ML-DFT (PBEsol) predicts that ZrTiMoO6 (space group P-31m) has an electrical resistivity at 300 K of 61 uOhm cm.